Compound & Functional & Remark & Result \\
\hline
GaAs–Si$_{1-x}$Ge$_{x}$ (x = 0.96875) heterointerface (substrate: AlAs(001)) & ML-HSE06+SOC & this method failed a lab check & VBO (GaAs − Si$_{0.03125}$Ge$_{0.96875}$) -0.56 eV \\
In$_{x}$Ga$_{1-x}$As (x = 0.5)–ZnSe heterointerface (substrate: GaAs(001)) & ML-HSE06+SOC & this method failed a lab check & VBO (In$_{0.5}$Ga$_{0.5}$As − ZnSe) 1.08 eV \\
In0.3125Ga0.6875As0.5625Sb0.4375/In0.3125Al0.6875As on Ge(110) & ML-HSE06+SOC & this method failed a lab check & VBO (In$_{0.3125}$Ga$_{0.6875}$As$_{0.5625}$Sb$_{0.4375}$ − In$_{0.3125}$Al$_{0.6875}$As) 0.98 eV \\
In$_{x}$Ga$_{1-x}$As (x = 0.4375)–AlP heterointerface (substrate: InP(001)) & ML-HSE06+SOC & this method failed a lab check & VBO (In$_{0.4375}$Ga$_{0.5625}$As − AlP) 0.64 eV \\
In$_{x}$Ga$_{1-x}$As (x = 0.3125)–Al$_{x}$Ga$_{1-x}$As (x = 0.375) heterointerface (substrate: GaAs$_{0.5625}$Sb$_{0.4375}$(110)) & ML-HSE06+SOC & this method failed a lab check & VBO (In$_{0.3125}$Ga$_{0.6875}$As − Al$_{0.375}$Ga$_{0.625}$As) 0.14 eV \\
Al$_{x}$Ga$_{1-x}$As (x = 0.0625)–In$_{0.0625}$Al$_{0.875}$Ga$_{0.0625}$As$_{0.8125}$Sb$_{0.1875}$ heterointerface (substrate: GaAs(001)) & ML-HSE06+SOC & this method failed a lab check & VBO (Al$_{0.0625}$Ga$_{0.9375}$As − In$_{0.0625}$Al$_{0.875}$Ga$_{0.0625}$As$_{0.8125}$Sb$_{0.1875}$) 0.07 eV \\
Al0.5Ga0.5N/In0.0625Ga0.9375N on Al0.3125Ga0.6875N(0001) & ML-HSE06+SOC & this method failed a lab check & VBO (Al$_{0.5}$Ga$_{0.5}$N − In$_{0.0625}$Ga$_{0.9375}$N) -0.48 eV \\
In$_{0.5625}$Al$_{0.4375}$As$_{0.0625}$P$_{0.9375}$–AlAs heterointerface (substrate: GaAs(001)) & ML-HSE06+SOC & this method failed a lab check & VBO (In$_{0.5625}$Al$_{0.4375}$As$_{0.0625}$P$_{0.9375}$ − AlAs) -0.10 eV \\